Sc2TaVO8 (P4_1, no. 76), Ta-on-Sc antisite defect, at the allowed chemical potentials that minimize its formation energy | ML-r2SCAN with HSE06 band edges (remark: further charges may be stable) | formation energy with Fermi level in mid gap: -1.75 eV
Ag4P2S7 (C2/c, no. 15), Mg interstitial defect, at the allowed chemical potentials that minimize its formation energy | ML-r2SCAN with HSE06 band edges (remark: further charges may be stable) | formation energy with Fermi level in mid gap: 2.87 eV
Zn2Si2SbAs3 (C2, no. 5), Ge atom occupying an As lattice site, at the allowed chemical potentials that minimize its formation energy | ML-r2SCAN with HSE06 band edges (remark: further charges may be stable) | formation energy with Fermi level in mid gap: 0.43 eV
In6Al6SbAs11 (P222_1, no. 17), H interstitial defect | an ML model of the study of a defect (r2SCAN+rVV10, against HSE06's band edges) (remark: further charges may be stable) | defect's formation energy in mid-gap, under the growth that favours it: 1.79 eV
Be5Te3Se2 (I-4m2), O on Se's site, in the growth that favours it most | ML-r2SCAN with HSE06 band edges (remark: further charges may be stable) | formation energy with Fermi level in mid gap: 2.38 eV
LiYMo2O8 (I-4, no. 82), Mo self-interstitial, at the allowed chemical potentials that minimize its formation energy | ML-r2SCAN with HSE06 band edges (remark: further charges may be stable) | formation energy with Fermi level in mid gap: 0.24 eV
Sc2Te2Se (R-3m, no. 166), Sc self-interstitial, at the allowed chemical potentials that minimize its formation energy | ML-r2SCAN+rVV10 with HSE06 band edges (remark: further charges may be stable) | formation energy with Fermi level in mid gap: 0.22 eV
LaLuO3 (Pnma, no. 62), F atom occupying an O lattice site, at the allowed chemical potentials that minimize its formation energy | ML-r2SCAN with HSE06 band edges (remark: further charges may be stable) | formation energy with Fermi level in mid gap: -0.60 eV